Approximate values from a learned model for known or invented materials:

Calculations on calcium iridium nickel germanide (Ca2IrNi4Ge3) (No. 115) with ML-r2SCAN yield an interband ε2 (3 eV) of 8.4.

Calculations on Si9B7MoRu36 (No. 164) with ML-r2SCAN yield an interband ε2 (3 eV) of 20.2.

With ML-r2SCAN, we obtain for V3Cu4Ge3Mo7Rh (No. 139) an interband ε2 (3 eV) of 22.4.

With ML-r²SCAN+rVV10, we obtain for Cu3SiBi5 (No. 157) an interband ε2 (3 eV) of 12.4.

With ML-r2SCAN, we obtain for the Pd-Pt-In compound PdPt9In2 (No. 123) an interband ε2 (3 eV) of 11.8.

Calculations on Mg2PdY5 (Cmcm) with ML-r2SCAN yield an interband ε2 (3 eV) of 7.63.

With ML-r2SCAN, we obtain for the Ni-Au compound Ni3Au (No. 62) an interband ε2 (3 eV) of 9.6.

Calculations on Ta2C2Pt (No. 139) with ML-r2SCAN yield an interband ε2 (3 eV) of 13.4.

Calculations on HfGa3Sn2As2Rh8 (No. 65) with ML-r2SCAN yield an interband ε2 (3 eV) of 14.7.

Calculations on CrLa3Al2 (P4/mmm) with ML-r2SCAN yield an interband ε2 (3 eV) of 13.0.

Calculations on Pt12Sb3P (P4/mmm) with ML-r2SCAN yield an interband ε2 (3 eV) of 20.2.

Calculations on Ag3Se2Zn (Pmmn) with ML-r2SCAN yield an interband ε2 (3 eV) of 8.7.

Calculations on the La-Mg compound LaMg (No. 123) with ML-r2SCAN yield an interband ε2 (3 eV) of 9.0.

With ML-r2SCAN, we obtain for Ti2V2AlSn3 (P63/mmc) an interband ε2 (3 eV) of 15.1.

Calculations on the Lu-Mg-Cu compound Lu8Mg2Cu (No. 12) with ML-r2SCAN yield an interband ε2 (3 eV) of 9.6.

With ML-r2SCAN, we obtain for Ti12GeBi3 (No. 123) an interband ε2 (3 eV) of 14.6.

With ML-r2SCAN, we obtain for BaZnPd5Pt4Rh (No. 113) an interband ε2 (3 eV) of 12.0.

With ML-r2SCAN, we obtain for the La-Ru-Mg compound LaRu5Mg2 (No. 71) an interband ε2 (3 eV) of 17.0.

With ML-r2SCAN, we obtain for BaYCoPN5 (No. 22) an interband ε2 (3 eV) of 3.88.

With ML-r2SCAN, we obtain for PdSe2 (Pa-3) an interband ε2 (3 eV) of 10.4.

With ML-r2SCAN, we obtain for V3Sb2AsW3Au2 (C2/m) an interband ε2 (3 eV) of 18.8.

Calculations on BaCuGeN (P4/nmm) with ML-r2SCAN yield an interband ε2 (3 eV) of 6.33.

With ML-r2SCAN, we obtain for YAu9Zn3 (C2/m) an interband ε2 (3 eV) of 7.65.

With ML-r2SCAN, we obtain for TiNb3Mo4 (P4/mmm) an interband ε2 (3 eV) of 21.0.